Values estimated by a neural network for known or invented materials:

## Ag7Ta(SO4)6 (space group R-3)
ML-r2SCAN shifted to the HSE06 gap results
α_dir(589 nm): 0.0 per μm

## BaYO(BO3) (space group Pnma)
ML-r2SCAN shifted to the HSE06 gap results
α_dir(589 nm): 0.0 per μm

## Ba2Pb2NiF12 (space group P-1)
ML-r2SCAN+U shifted to the HSE06 gap results
α_dir(589 nm): 0.0 per μm

## RbMnGeBr5 (space group C2/c)
ML-r2SCAN+U+rVV10 shifted to the HSE06 gap results
α_dir(589 nm): 0.0 per μm

## CuLiW2O8 (space group C2/c)
ML-r2SCAN shifted to the HSE06 gap results
α_dir(589 nm): 4.4 per μm

## MgThV2O8 (space group Pc)
ML-r2SCAN+U shifted to the HSE06 gap results
α_dir(589 nm): 0.0 per μm

## SrCaRuH6 (space group F-43m)
ML-r2SCAN shifted to the HSE06 gap results
α_dir(589 nm): 0.0 per μm

## K3Ce2PuSe6 (space group C2/m)
ML-r2SCAN+rVV10 shifted to the HSE06 gap results
α_dir(589 nm): 0.0 per μm

## Rb6IrAu5Sb4 (space group P2/m)
ML-r2SCAN+rVV10 shifted to the HSE06 gap results
α_dir(589 nm): 20.8 per μm

## NaH2SI (space group Pmma)
ML-r2SCAN+rVV10 shifted to the HSE06 gap results
α_dir(589 nm): 0.0 per μm

## ordered Sn0.5Ge3.5N5 (space group Pc)
ML-r2SCAN shifted to the HSE06 gap results
α_dir(589 nm): 0.0 per μm

## SrPF7 (space group P21/c)
ML-r2SCAN shifted to the HSE06 gap results
α_dir(589 nm): 0.0 per μm